Surrogate-model predictions

compound, space group, case, functional, remark, thermodynamic +2/+1 level above the valence band [eV]
monoclinic HfO2, P21/c, Mo on Hf's site next to interstitial H, estimated HSE06, shallow levels aren't counted, 2.99